compound	space group	system	theory	remark	result
Ga2Ir2Sr	Fddd, orthorhombic	-	ML-DFT (r2SCAN)	-	elastic shear modulus 36.8 GPa
ZnSrBaPN	P2_1/m, monoclinic	-	ML-r2SCAN and r2SCAN+rVV10	-	ε(0) 18.8
amorphous SiO2/HfO2 with a mixed-oxide dipole layer (75% Ga, 25% La)	-	-	ML-DFT (r2SCAN)	a learned potential made the glass; this method failed a lab check; the HfO2 is largely crystalline	ΔVt -0.154 V
NaCe3N4	Pm-3m	-	ML-DFT (r2SCAN)	-	elastic shear modulus 72 GPa
GaNi2Ta2	Cmmm, orthorhombic	(110) facet	ML-DFT (r2SCAN)	-	WF 4.46 eV
amorphous tin tungsten zinc silicon oxide (W/(Sn+W+Zn+Si) = 0.24, Zn/(Sn+W+Zn+Si) = 0.2, Si/(Sn+W+Zn+Si) = 0.15)	-	-	ML-DFT (r2SCAN)	a learned potential made the glass	static dielectric constant 11.7
monolayer α-In2Se3 (tetrahedral In down)/Rh (100)	-	-	ML-r2SCAN+rVV10	-	energy per unit area to separate the interface into unrelaxed slabs 3.16 J m⁻²
a-Se-S-Ga (23 at.% S and 6 at.% Ga, balance Se)	-	-	an ML model of a learned potential	-	mass density ρm 3.69 g/cm^3
ZnY2Si3	Fddd, orthorhombic	-	ML-DFT (r2SCAN)	-	formation energy per atom -0.69 eV/atom
AgK5Te2S	P4/mmm, tetragonal	-	ML-hybrid DFT (HSE06)	-	predicted bandgap 2.56 eV
amorphous SiO2/HfO2 with an oxide layer of 75% Zr and 25% Ca	-	-	ML-DFT (r2SCAN)	a learned potential made the glass; this method failed a lab check; the HfO2 is largely crystalline	ΔVt -0.299 V
Hf3Mn	Pm-3n	-	ML-DFT (r2SCAN)	-	intraband plasma frequency 2.76 eV
CaSrSi	Pnma, orthorhombic	Li_Ca defect	ML-hybrid DFT (HSE06)	further charges may be stable	(-1/0) defect level above the top of the valence band 0.01 eV
Sr6Pd2Au	P-31m	(0001) surface	ML-DFT (r2SCAN)	-	WF 2.72 eV
AgPd3Sb	P4_2mc, tetragonal	-	ML-DFT (r2SCAN)	-	intraband plasma frequency 5.17 eV
monolayer ZrS3/Tl (10-10)	-	-	ML-r2SCAN+rVV10 with HSE06 band edges	this method failed a lab check	n-SBH 0.05 eV